Machine-learning estimates (not simulated directly):

Within ML-r2SCAN meta-GGA, Zn<sub>3</sub>Te<sub>2</sub>S (space group P2<sub>1</sub>) (temp. 300 K) is found to have an isotopically pure κ<sub>ph</sub> of 9 W/m-K.

A selenium self-interstitial (Se<sub>i</sub>) in AlSbSe<sub>3</sub> (space group C2/m) (under the most favorable growth conditions for the defect) was studied in ML-r2SCAN+rVV10 with HSE06 band edges (remark: further charges may be stable), where its defect formation energy at mid-gap equals 1.1 eV.